Output of a DFT surrogate for known or invented materials (not simulated directly)

The Si_Ca–Ca_Si double antisite in orthorhombic CaMnSiS₄ [I222] (charge: 0) was studied in ML-r²SCAN+rVV10, where its antisite pair formation energy (nearby sites) equals 3.3 eV.
Within ML-r2SCAN meta-GGA, the (001) surface plane of orthorhombic Ti₄Ru₃Ir intermetallic [Pmmm] is found to have a work function of 4.3 eV.
The O_Pa–Pa_O double antisite in monoclinic lithium protactinium uranium oxide LiPaUO₆ [C2/m] (charge: 0) was studied in ML-r2SCAN meta-GGA, where its antisite pair formation energy (nearby sites) equals 9.3 eV.
monoclinic lanthanum vanadium germanide La₂V₂Ge₃ [C2/m] was studied in ML-GGA-PBEsol, where its shear elastic modulus equals 50 GPa.